Estimates for ideal, clean interfaces

Calculations on tetragonal V₅Si₃(100) grown on hexagonal ScB₂(10-11) with estimated r²SCAN+rVV10 yield a work of interfacial separation of 4.14 J m-2.

Calculations on rhombohedral Ba₂NF(0001) grown on tetragonal Rb₂HgO₂(001) with estimated r²SCAN+rVV10 yield a work of interfacial separation of 0.2 J m-2.